Machine-learning estimates for possibly hypothetical materials.

When K$_3$Ni$_2$Br$_7$ in I4/mmm, No. 139 is calculated with ML-r²SCAN+U, the density-of-states mass m$_d$* for holes is 5 m_e.
We ran ML-r2SCAN meta-GGA on Ba3Y2MoO9 in C2/c and found that its density-of-states mass m$_d$* for holes is 7 m_e.
When RbSbTeO$_6$ in P$\bar{4}$3m, No. 215 is calculated with ML-r2SCAN meta-GGA, the density-of-states mass m$_d$* for holes is 17 m_e.
When Rb4OI2 in I4/mmm is calculated with ML-r²SCAN+rVV10, the density-of-states mass m$_d$* for holes is 5 m_e.